Estimates for ideal, clean interfaces

| Formula | Functional | Remark | Work of separation [J/m²] |
|---|---|---|---|
| monoclinic zirconium tritelluride (001) on cubic NiMnSb(100) | ML-predicted r2SCAN+rVV10 | - | 1.5 |
| cubic YAg(110) on cubic iron rhodium (111) | ML-predicted r2SCAN+rVV10 | - | 3.2 |
| hexagonal SrAg5(10-10) on cubic hafnium nitride (100) | ML-predicted r2SCAN+rVV10 | - | 1.7 |
| Fm-3m HfO2(110) on I41/a CaZnF4(001) | ML-predicted r2SCAN+rVV10 | - | 1.4 |
| tetragonal CuMnAs(100) on rhombohedral CuRhO2(10-11) | ML-predicted r2SCAN+rVV10 | this method failed a lab check: work of separation | 2.1 |
| cubic cobalt aluminide (110) on cubic zinc sulfide (110) | ML-predicted r2SCAN+rVV10 | this method failed a lab check: work of separation | 1.3 |
| cubic YbHg(110) on rhombohedral HgIn(11-20) | ML-predicted r2SCAN+rVV10 | - | 1.8 |
| trigonal InSiTe3(0001) on cubic gallium nitride (111)A | ML-predicted r2SCAN+rVV10 | - | 1.3 |